Estimates, from a fitted model

Table. ML-estimated average atomic volume [Å³].
La$_3$O$_2$I$_3$ | 28.6
BaCa3Fe4Co4O16 | 11.55
Rb2TeMo2O9 | 16.69
YSiPOs$_2$ | 16.03
strontium magnesium osmium oxide Sr2MgOsO6 | 12.30
Nd3InWS9 | 22.3
SrNa$_2$B$_4$H$_{20}$N$_4$ | 9.53
BiRb$_3$Br$_6$ | 38.7